Estimated by a model fitted to DFT

According to estimated r2SCAN+rVV10, the Ni3Si(111) [Pm-3m]/ZnPdF6(0001) [R-3] interface (remark: this method failed a lab check: work of separation) has a work of separation of 2.68 J/m².
At the estimated r2SCAN+rVV10 level, Pm-3m LaB6(111) on 6H SiC(0001)B (remark: this method failed a lab check: work of separation) shows a work of separation of 3.56 J/m².
At the estimated r2SCAN+rVV10 level, the CaAg(010) [Cmcm]/La2O3(0001) [P-3m1] interface (remark: this method failed a lab check: work of separation) shows a work of separation of 0.84 J/m².
According to estimated r2SCAN+rVV10, P4/nmm ZrSiSe(001) on Ia-3 In2O3(100) (remark: this method failed a lab check: work of separation) has a work of separation of 0.99 J/m².
At the estimated r2SCAN+rVV10 level, an Al(111)/B2O3(01−11) (trigonal boria type) stack (remark: this method failed a lab check: a work of adhesion's change between two substrates) shows a work of separation of 0.26 J/m².
At the estimated r2SCAN+rVV10 level, the Ta2C(0001) [P-3m1]/CuInS2(101) [I-42d] interface (remark: this method failed a lab check: work of separation) shows a work of separation of 3.27 J/m².
At the estimated r2SCAN+rVV10 level, the Sc3InN(110) [Pm-3m]/Ta6S(001) [C2/c] interface shows a work of separation of 3.37 J/m².
According to estimated r2SCAN+rVV10, the NbN(10-10) [P-6m2]/TmIn3(100) [Pm-3m] interface has a work of separation of 2.01 J/m².